Rough figures, taken from calculations and perturbed at random

| Compound | Space group | Case | Functional | Remark | Result |
|---|---|---|---|---|---|
| cubic BN | - | complex formed by oxygen replacing nitrogen and silicon replacing boron (O(N)–Si(B)) | approximate HSE06 hybrid DFT | - | Eb ((O(N)-Si(B))⁺² formed from O(N)⁺¹ + Si(B)⁺¹, positive = bound) -0.85 eV |
| cubic Sc₂O₃ | Ia-3, No. 206 | complex formed by aluminum replacing scandium and aluminum replacing scandium (Al(Sc)–Al(Sc)) | approximate HSE06 hybrid DFT | - | Eb (Fermi level in the middle of the gap, positive = bound) -0.36 eV |
| AlN | - | complex formed by boron replacing aluminum and gallium replacing aluminum (B(Al)–Ga(Al)) | approximate HSE06 hybrid DFT | - | Eb (neutral defects, positive = bound) -0.2 eV |
| monoclinic HfO2 | P21/c | S on O's site next to interstitial Cu | approximate HSE06 hybrid DFT | S_O–Cu_i(+7) may not be converged; the host may rearrange around S_O–Cu_i(+7); a level of S_O–Cu_i may be missing | Eb ((S(O)-Cuᵢ)⁺⁷ formed from S(O)⁺⁴ + Cuᵢ⁺³, positive = bound) -1.6 eV |
| zinc-blende ZnS | - | complex formed by sodium replacing zinc and interstitial hydrogen (Na(Zn)–Hᵢ) | approximate HSE06 hybrid DFT | - | Eb ((Na(Zn)-Hᵢ)⁰ formed from Na(Zn)⁻¹ + Hᵢ⁺¹, positive = bound) 0.92 eV |
| alpha-quartz SiO₂ | - | complex formed by carbon replacing silicon and gallium replacing silicon (C(Si)–Ga(Si)) | approximate HSE06 hybrid DFT | - | Eb (neutral defects, positive = bound) 1.76 eV |
| α-quartz GeO₂ | P3₁21, No. 152 | complex formed by interstitial hydrogen and interstitial hydrogen (Hᵢ–Hᵢ) | approximate HSE06 hybrid DFT | the host may rearrange around H_i(-1) | Eb ((Hᵢ-Hᵢ)⁰ formed from Hᵢ⁻¹ + Hᵢ⁺¹, positive = bound) 2.02 eV |
| bixbyite In₂O₃ | - | complex formed by silicon replacing indium and silicon replacing indium (Si(In)–Si(In)) | approximate HSE06 hybrid DFT | - | Eb (neutral defects, positive = bound) 0.07 eV |
| beta-Si₃N₄ | P6₃/m, No. 176 | complex formed by carbon replacing nitrogen and carbon replacing silicon (C(N)–C(Si)) | approximate HSE06 hybrid DFT | - | Eb ((C(N)-C(Si))⁺³ formed from C(N)⁺¹ + C(Si)⁺¹ + h⁺, positive = bound) 0.48 eV |
| ordered Hf₀.₅Zr₀.₅O₂ | Pc, No. 7 | complex formed by fluorine replacing oxygen and tungsten replacing hafnium (F(O)–W(Hf)), ordered alloy phase | approximate HSE06 hybrid DFT | some electrons of F_O–W_Hf(-5) may be the host's own; F_O–W_Hf(-5) may not be converged; some electrons of W_Hf(-6) may be the host's own; W_Hf(-6) may not be converged; the host may rearrange around W_Hf(-6) | Eb (Fermi level at the conduction band minimum, positive = bound) 0.96 eV |
| zinc-blende GaAs | F-43m | Be on Ga's site next to interstitial Li | approximate HSE06 hybrid DFT | - | Eb ((Be(Ga)-Liᵢ)⁰ formed from Be(Ga)⁻¹ + Liᵢ⁺¹, positive = bound) 0.58 eV |
| 4H-SiC | P63mc | N on C's site next to Ti on Si's site | approximate HSE06 hybrid DFT | - | Eb (Fermi level in the middle of the gap, positive = bound) 0.27 eV |
| GaN | - | complex formed by indium replacing gallium and sulfur replacing nitrogen (In(Ga)–S(N)) | approximate HSE06 hybrid DFT | - | Eb (neutral defects, positive = bound) 0.14 eV |
| monoclinic Ga₂O₃ | - | complex formed by tin replacing gallium and zinc replacing gallium (Sn(Ga)–Zn(Ga)) | approximate HSE06 hybrid DFT | - | Eb (Fermi level at the host's own trapped hole's level, positive = bound) -0.24 eV |
| zinc-blende Si₀.₅Ge₀.₅ | F-43m, No. 216 | complex formed by carbon replacing silicon and phosphorus replacing germanium (C(Si)–P(Ge)), ordered alloy phase | approximate HSE06 hybrid DFT | C_Si–P_Ge(0) can rearrange into a lower defect; C_Si(0) can rearrange into a lower defect | Eb (neutral defects, positive = bound) -0.12 eV |
| ZnO | - | complex formed by aluminum replacing zinc and lithium replacing zinc (Al(Zn)–Li(Zn)) | approximate HSE06 hybrid DFT | a level of Li_Zn(0) may be missing; Li_Zn probably holds its hole too weakly here | Eb (Fermi level at the valence band maximum, positive = bound) 0.24 eV |